Properties predicted by machine learning

Al4 Ni1 Pt1 Sr2 (R3m, #160)
functional: ML-r2SCAN meta-GGA
rigidity modulus: 37.1 GPa

Cu3 Pd2 Sr1 (P6/mmm, #191)
functional: ML-r2SCAN meta-GGA
rigidity modulus: 44.9 GPa

Bi1 S3 Sc6 Se2 (C2/m, #12)
functional: ML-r2SCAN meta-GGA
rigidity modulus: 50 GPa

ZnCu2Au (Cmcm)
functional: ML-r2SCAN meta-GGA
rigidity modulus: 36.3 GPa

As2 La6 Pt1 Te3 (C2/m, #12)
functional: ML-r²SCAN+rVV10
rigidity modulus: 31.8 GPa

C3 Hf2 O4 Sc6 (P1, #1)
functional: ML-r2SCAN meta-GGA
rigidity modulus: 123 GPa

In8 Pt3 Ru6 Sc2 (R$\bar{3}$m, #166)
functional: ML-DFT (PBEsol)
rigidity modulus: 66 GPa

Cu1 O1 Tb1 (C2/m, #12)
functional: ML-r²SCAN+U
rigidity modulus: 33.5 GPa

Ca8Ga4TiO16 (P-1)
functional: ML-r2SCAN meta-GGA
rigidity modulus: 59 GPa

PtAsSe (P213)
functional: ML-r²SCAN+rVV10
rigidity modulus: 48.4 GPa

BiInS2 (P21/m)
functional: ML-r2SCAN meta-GGA
rigidity modulus: 15.7 GPa

Cr1 F6 Na1 Tl2 (Fm$\bar{3}$m, #225)
functional: ML-r²SCAN+U
rigidity modulus: 23.9 GPa

Mn1 Ni1 Sm1 (P$\bar{6}$2m, #189)
functional: ML-r2SCAN meta-GGA
rigidity modulus: 33.6 GPa

La12 Sb8 Sc2 Sr6 Te9 (R$\bar{3}$m, #166)
functional: ML-r²SCAN+rVV10
rigidity modulus: 29.7 GPa

Ag3 Pt1 Zn4 (P4/mmm, #123)
functional: ML-r2SCAN meta-GGA
rigidity modulus: 32.2 GPa

Ca1 Ni1 Pt1 (Imma, #74)
functional: ML-r2SCAN meta-GGA
rigidity modulus: 56 GPa

Au2 Fe1 Ga1 Se4 (I$\bar{4}$, #82)
functional: ML-r2SCAN meta-GGA
rigidity modulus: 15.8 GPa

Fe1 Na1 O4 Sn1 (P4$_{1}$22, #91)
functional: ML-r²SCAN+U
rigidity modulus: 55 GPa

In1 Li1 S2 (I$\bar{4}$2d, #122)
functional: ML-r²SCAN+rVV10
rigidity modulus: 17.5 GPa

Fe1 Mo1 Na1 O8 S1 (R$\bar{3}$, #148)
functional: ML-r²SCAN+U
rigidity modulus: 27.1 GPa

ZnIn2Ga2 (P4/mbm)
functional: ML-r2SCAN meta-GGA
rigidity modulus: 8.4 GPa

Ni1 Sc1 Zn1 (P$\bar{6}$2m, #189)
functional: ML-r2SCAN meta-GGA
rigidity modulus: 33.7 GPa

K14LiCuSi16O16N16 (P1)
functional: ML-r2SCAN meta-GGA
rigidity modulus: 50 GPa

Ag4 Al1 Ga4 Mg1 Sr4 (Amm2, #38)
functional: ML-r2SCAN meta-GGA
rigidity modulus: 22.9 GPa

SrZnGa2Al (I-4m2)
functional: ML-r2SCAN meta-GGA
rigidity modulus: 47.1 GPa

Zn2MoSiN4 (R3m)
functional: ML-DFT (PBEsol)
rigidity modulus: 98 GPa

C2 Mg1 Mn1 O6 (R$\bar{3}$, #148)
functional: ML-r²SCAN+U+rVV10
rigidity modulus: 58 GPa

Tl2 Zn1 (I4/mcm, #140)
functional: ML-r2SCAN meta-GGA
rigidity modulus: 7.2 GPa

Ag4 Te3 Y2 Zn1 (P$\bar{4}$m2, #115)
functional: ML-r2SCAN meta-GGA
rigidity modulus: 15.3 GPa

Al2 Ga1 Ta2 Tc2 Zr1 (Fmm2, #42)
functional: ML-r2SCAN meta-GGA
rigidity modulus: 91 GPa

Ca2 La1 Ni2 Pt7 (R$\bar{3}$m, #166)
functional: ML-r2SCAN meta-GGA
rigidity modulus: 68 GPa

LaAlFe2O6 (C2/c)
functional: ML-r2SCAN meta-GGA
rigidity modulus: 41.9 GPa